formula  symmetry  method  J<sub>s</sub> [T]
BaCoOSe  P63mc  ML-r²SCAN+rVV10  0.000